Surrogate-model predictions for possibly hypothetical materials:

ML-r2SCAN+rVV10 with HSE06 band edges gives Bi (0001) deposited on MgTiO3 (10−14) (ilmenite structure) an electron barrier of 1.2 eV.
ML-r2SCAN+rVV10 with HSE06 band edges gives Re (0001) deposited on KCl (001) (rock salt structure) an electron barrier of 2.8 eV.
ML-r2SCAN+rVV10 with HSE06 band edges predicts that CuZn (110) deposited on CdF2 (111) (fluorite structure) has an electron barrier of 0.4 eV.
ML-r2SCAN+rVV10 with HSE06 band edges predicts that Au (001) deposited on SrHfO3 (001) (orthorhombic perovskite structure) has an electron barrier of 2.8 eV.
ML-r2SCAN+rVV10 with HSE06 band edges predicts that Sn (100) deposited on ZnTiO3 (10−14) (ilmenite structure) has an electron barrier of 1.1 eV.
ML-r2SCAN+rVV10 with HSE06 band edges predicts that TiN (001) deposited on CuAlO2 (01−12) (delafossite structure) has an electron barrier of 1.0 eV.
ML-r2SCAN+rVV10 with HSE06 band edges gives Ni (111) deposited on Sc2Si2O7 (111) (thortveitite structure) an electron barrier of 2.3 eV.
ML-r2SCAN+rVV10 with HSE06 band edges gives Pd (001) deposited on LiNbO3 (11−20) (lithium niobate structure) an electron barrier of 1.4 eV.